Machine-learning estimates, not calculations

Within ML-r2SCAN+rVV10, a film of orthorhombic HfSi<sub>2</sub> (001) on GaSe (0001) [P6<sub>3</sub>/mmc] (remark: this method failed a lab check: work of separation) is found to have a separation work of 0.36 J/m^2.
a film of trigonal Ta<sub>2</sub>C (10-10) on cubic V<sub>3</sub>Ge (100) was studied in ML-r2SCAN+rVV10, where its separation work equals 5.63 J/m^2.
a film of cubic NbO (100) on cubic PmPo (100) was studied in ML-r2SCAN+rVV10, where its separation work equals 1.91 J/m^2.
CuZn (110) on wurtzite-structured BeO (10−10) was studied in ML-r2SCAN+rVV10 (remark: this method failed a lab check: a work of adhesion's change between two substrates), where its ideal work of separation (W<sub>sep</sub>) equals 0.66 J/m^2.
Pnma GeS(100) on F-43m BN(100) was studied in ML-r2SCAN+rVV10, where its separation work equals 2.28 J/m^2.
a film of MgCu2-type YNi<sub>2</sub> (100) on cubic TiNiSn (110) was studied in ML-r2SCAN+rVV10 (remark: this method failed a lab check: work of separation), where its separation work equals 3.19 J/m^2.
a film of cubic YPd<sub>3</sub> (100) on orthorhombic CoB (110) was studied in ML-r2SCAN+rVV10, where its separation work equals 3.81 J/m^2.
Pbcn Mo2C(010) on R-3m GaGeTe(0001) was studied in ML-r2SCAN+rVV10 (remark: this method failed a lab check: work of separation), where its separation work equals 1.51 J/m^2.
a film of tetragonal SnO<sub>2</sub> (110) on InSe (0001) [P6<sub>3</sub>/mmc] was studied in ML-r2SCAN+rVV10, where its separation work equals 0.33 J/m^2.
a film of β-Co (100) on CsCl-type HoRh (111) was studied in ML-r2SCAN+rVV10, where its separation work equals 3.44 J/m^2.
Within ML-r2SCAN+rVV10, a film of orthorhombic Cu<sub>3</sub>Sn (100) on cubic RbF (100) (remark: this method failed a lab check: work of separation) is found to have a separation work of 0.31 J/m^2.
Within ML-r2SCAN+rVV10, a film of WC-type ZrTe (10-10) on orthorhombic CsS (101) (remark: this method failed a lab check: work of separation) is found to have a separation work of 0.27 J/m^2.
Within ML-r2SCAN+rVV10, a film of NaCl-type TmN (100) on rhombohedral CuAlO<sub>2</sub> (01-12) is found to have a separation work of 0.89 J/m^2.
Within ML-r2SCAN+rVV10, Fm-3m Ir(111) on P4/nmm LaOF(101) (remark: this method failed a lab check: work of separation) is found to have a separation work of 1.26 J/m^2.
P63/mmc Ru(0001) on P63/mmc Ti3AlC2(0001) was studied in ML-r2SCAN+rVV10, where its separation work equals 5.5 J/m^2.
Within ML-r2SCAN+rVV10, a film of tetragonal Ti<sub>5</sub>Se<sub>4</sub> (110) on cubic ZrIr<sub>3</sub> (100) is found to have a separation work of 2.66 J/m^2.
Within ML-r2SCAN+rVV10, a film of bct In (101) on rhombohedral B<sub>6</sub>P (10-11) (remark: this method failed a lab check: work of separation) is found to have a separation work of 2.2 J/m^2.
Within ML-r2SCAN+rVV10, Ir (111) on MnP-structured PtSi (011) (remark: this method has passed no lab check, and failed one on pairs that react) is found to have an ideal work of separation (W<sub>sep</sub>) of 3.58 J/m^2.
Within ML-r2SCAN+rVV10, a film of cubic ScSe (100) on trigonal SrSb<sub>2</sub>O<sub>6</sub> (10-12) (remark: this method failed a lab check: work of separation) is found to have a separation work of 2.16 J/m^2.
Within ML-r2SCAN+rVV10, P6/mmm TaB2(10-11) on R-3 BaSnF6(11-20) (remark: this method failed a lab check: work of separation) is found to have a separation work of 0.52 J/m^2.
Within ML-r2SCAN+rVV10, a film of rhombohedral RbSmS<sub>2</sub> (0001) on cubic Rb<sub>2</sub>PbCl<sub>6</sub> (111) is found to have a separation work of 0.54 J/m^2.
Within ML-r2SCAN+rVV10, a film of tetragonal Ti<sub>3</sub>Ge (101) on monoclinic MoO<sub>2</sub> (100) is found to have a separation work of 3.29 J/m^2.
a film of tetragonal CrO<sub>2</sub> (100) on triclinic Mg<sub>2</sub>V<sub>2</sub>O<sub>7</sub> (001) was studied in ML-r2SCAN+rVV10 (remark: this method failed a lab check: work of separation), where its separation work equals 1.17 J/m^2.
a film of cubic ScPt<sub>3</sub> (111) on hexagonal Hf (0001) was studied in ML-r2SCAN+rVV10, where its separation work equals 5.04 J/m^2.